compound  symmetry  method  valence spin splitting [meV]
Na$_2$CeYS$_4$  P2/m  ML-r2SCAN + SOC  0.01